Surrogate-model predictions for real and hypothetical materials

1. AlCoF6 (space group R-3), (11-20) surface, from the bulk band edges: ML-r2SCAN+U ionization potential 11.05 eV
2. Na₂TiCl₆ (space group #164), (101̄0) surface plane, from the bulk band edges: ML-HSE06 ionization potential 7.86 eV
3. Mg2CuO3 (space group P-3m1), (10-10) surface, from the bulk band edges: ML-HSE06 ionization potential 7.53 eV
4. Cu₂MgTe₂ (space group #164), (0001) surface plane, from the bulk band edges: ML-r2SCAN ionization potential 4.55 eV
5. In₃BP₄ (space group #121), (101) surface plane, from the bulk band edges: ML-r2SCAN ionization potential 5.16 eV
6. CrVAsO₆ (space group #102), (100) surface plane, from the bulk band edges: ML-r2SCAN+U ionization potential 7.47 eV
7. Ra₂CuSeO₆ (space group #2), (111) surface plane, from the bulk band edges: ML-HSE06 ionization potential 5.42 eV
8. chalcopyrite BeGeAs₂, (101) surface plane, from the bulk band edges: ML-HSE06 ionization potential 4.85 eV
9. Cu[B(OH)₄]F (space group #85), (001) surface plane, from the bulk band edges: ML-HSE06 ionization potential 7.51 eV
10. Sr₄In₆O₁₃ (space group #45), (100) surface plane, from the bulk band edges: ML-r2SCAN ionization potential 5.49 eV
11. YTaS₄ (space group #88), (001) surface plane, from the bulk band edges: ML-HSE06 ionization potential 6.97 eV
12. CaB₃OF₉ (space group #66), (010) surface plane, from the bulk band edges: ML-r2SCAN ionization potential 9.90 eV
13. YPS (space group #62), (001) surface plane, from the bulk band edges: ML-HSE06 ionization potential 5.95 eV
14. LaTaO₄ (space group #2), (011̄) surface plane, from the bulk band edges: ML-r2SCAN ionization potential 6.90 eV
15. BaCr(PO₄)₂ (space group #12), (001) surface plane, from the bulk band edges: ML-HSE06 ionization potential 4.85 eV
16. Cu₂CdSnSeS₃ (space group #8), (010) surface plane, from the bulk band edges: ML-r2SCAN ionization potential 5.55 eV